Ge2Pb10W9O36 (C2/m) | ML-r2SCAN+U | C33: 146 GPa
La2RuSb4 (Amm2) | ML-r2SCAN | C33: 107 GPa
Cs3(SO4)F (I4/mcm) | ML-r2SCAN | C33: 50 GPa
MgIn4S3 (Pmn21) | ML-r2SCAN+rVV10 | C33: 47 GPa
SbNbO4 (C2/m) | ML-r2SCAN | C33: 154 GPa
Zr3CuP2H4O12 (P-1) | ML-r2SCAN | C33: 132 GPa
Tl2Co3V2O8(OH)2 (C2/m) | ML-r2SCAN+U | C33: 101 GPa
CaPd2O11 (I4/mcm) | ML-r2SCAN | C33: 103 GPa
Ga2V3TeS6 (I4/m) | ML-r2SCAN | C33: 144 GPa
IrPd5 (C2/m) | ML-r2SCAN | C33: 299 GPa
Ba2Zr3O8 (I4122) | ML-r2SCAN | C33: 213 GPa
MgSc3Ga2 (P4/mmm) | ML-r2SCAN | C33: 86 GPa
Na2SrVO(PO4)2 (Pnma) | ML-r2SCAN+U | C33: 140 GPa
Ba2SrMgSe4 (P2/m) | ML-r2SCAN+rVV10 | C33: 77 GPa
SbS2 (P21) | ML-r2SCAN+rVV10 | C33: 46 GPa
Mg12Al3Ga10Ru5 (R3m) | ML-r2SCAN | C33: 146 GPa